Estimates, from a fitted model

Columns: ML-estimated band gap [electron-volts]; ML-estimated high-frequency dielectric constant; ML-estimated highest optical phonon frequency [cm⁻¹]
YPO3, 5.69 3.29 986
Ru0.94Fe0.06P4, 0.42 15.6 517
(OH4)2SnCl6, 4.77 2.81 2553
Li<sub>1.8</sub>Na<sub>0.2</sub>SO<sub>4</sub>, 7.93 2.23 1222
Al1 Fe3 Ga1 S6, 1.32 7.5 463
Ag1 Br6 Er1 Rb2, 3.92 3.24 199
Cd1 Gd2 Pb1 Se5, 1.59 8.8 198
Eu<sub>0.9</sub>Ca<sub>0.1</sub>O, 1.22 6.8 303
ZnTe<sub>0.85</sub>Se<sub>0.15</sub>, 2.16 7.1 208
SiAgSe2, 2.21 6.7 466
NaYGeSe4, 2.21 5.8 295
Cs<sub>0.25</sub>K<sub>0.75</sub>Sm<sub>2</sub>Ag<sub>3</sub>Se<sub>5</sub>, 1.66 7.1 205
Si<sub>0.8</sub>S<sub>0.2</sub>, 1.16 10.0 543
Zn<sub>0.51</sub>Sr<sub>0.49</sub>O, 3.96 3.73 621
Li<sub>0.12</sub>Na<sub>1.88</sub>CoNiO<sub>4</sub>, 0.92 5.6 611
K2MnGeTe4, 1.15 6.8 250